Machine-learning estimates, not calculations

We ran surrogate r2SCAN+rVV10 on I-42m Cu$_2$CdSnS$_4$(103) on a R-3 La$_4$Ti$_3$O$_{12}$(0001) substrate and found that its work per unit area to separate the interface into two free surfaces is 0.72 J m-2.

When P2$_1$/m ZrTe$_3$(001) on a Pbcn V$_2$C(110) substrate is calculated with surrogate r2SCAN+rVV10, the work per unit area to separate the interface into two free surfaces is 2.75 J m-2.

We ran surrogate r2SCAN+rVV10 on Fddd Sc$_2$Te$_3$(001) on a P-1 Te$_3$SeO$_8$(001) substrate and found that its work per unit area to separate the interface into two free surfaces is 0.49 J m-2.

When Fm-3m Rh(100) on a P2$_1$/m In$_6$S$_7$(001) substrate is calculated with surrogate r2SCAN+rVV10 (remark: this method failed a lab check: work of separation), the work per unit area to separate the interface into two free surfaces is 2.4 J m-2.